amorphous Ge59Se41 | ML-r²SCAN (remark: a learned potential made the glass) | static dielectric constant 21
InVAs$_2$S$_7$ (space group C2, monoclinic) | ML-r2SCAN+rVV10 and HSE06 | ion-clamped dielectric constant 6.5
WN (space group Fm$\bar{3}$m, cubic), neutral vacancy on the N sublattice, N-rich regime | ML-PBEsol | E$_f$ 0.9 eV
Pb$_2$As$_2$O$_7$ (space group C2/m, monoclinic), (010) surface | ML-r²SCAN | ionisation energy 5.9 eV
SrYMnWO$_6$ (space group I$\bar{4}$, tetragonal) | ML-r2SCAN+U | hole eff. mass 5 m0
Hf$_2$Ga contact to α-Ga$_2$O$_3$(0001) | ML-r2SCAN with HSE06 band edges (remark: this method failed a lab check) | φ$_{Bn}$ -0.1 eV
CaMg$_3$S$_4$ (space group I$\bar{4}$2m, tetragonal) | ML-r²SCAN (remark: without LO-TO splitting) | highest-frequency Γ mode without LO–TO splitting 355 cm⁻¹
cubic NiAl(110)/rhombohedral Ba$_3$As$_2$O$_8$(0001) contact | ML-r2SCAN+rVV10 with HSE06 band edges (remark: this method failed a lab check) | φ$_{Bn}$ 2.4 eV
Cs$_2$Pt(CN)$_4$ (space group Imma, orthorhombic), (001) surface | ML-r²SCAN | surface energy 0.1 J/m2
Ni$_4$Al$_3$Cu (space group P4mm, tetragonal), (100) surface | ML-r²SCAN | surface energy 2.2 J/m2
CaSn0.5Ti0.5O3/LaGa0.5Sc0.5O3 on KNbO3(001) | an ML model of a dielectric-dependent hybrid + SOC (remark: this method failed a lab check) | valence band offset E$_v$(CaSn$_{0.5}$Ti$_{0.5}$O$_3$) − E$_v$(LaGa$_{0.5}$Sc$_{0.5}$O$_3$) -0.4 eV
HfScMn$_3$N$_3$ (space group P3, trigonal) | ML-r²SCAN | plasma energy ħω_p (r2SCAN) 1.9 eV
CdAlAsSe (space group R3m, rhombohedral), Tl-on-Cd substitution | an ML model of the study of a defect (r2SCAN+rVV10, against HSE06's band edges, with one trapped carrier's self-interaction removed) (remark: further charges may be stable) | energy of formation of the defect with the Fermi energy at the gap centre, in the growth limit that favours it 0.7 eV
In$_8$Ir$_3$AuS$_{11}$ (space group C2/m, monoclinic) | ML-r²SCAN | hole eff. mass 1.1 m0
Mg$_4$SnB$_2$ (space group C2/m, monoclinic) | ML-r2SCAN, quasi-harmonic to first order | mean linear thermal expansion coefficient at 300 K from r2SCAN 16 ppm/°C
InHf$_3$N$_5$ (space group P2$_1$/m, monoclinic) | ML-r²SCAN | estimated VBM–CBM gap 1.4 eV